Q: What does ML-HSE06 give for a magnesium-on-aluminum substitution in monoclinic yttrium aluminum nitride (YAl7N8) [No. 8] (remark: further charges may be stable)?
A: The ε(0/−) − Ev is 0.82 eV.

Q: What does ML-r²SCAN+rVV10 with HSE06 band edges give for a manganese-on-gallium substitution in tetragonal Al6CaGa4P8Sr [No. 81] (remark: further charges may be stable)?
A: The ε(0/−) − Ev is 0.49 eV.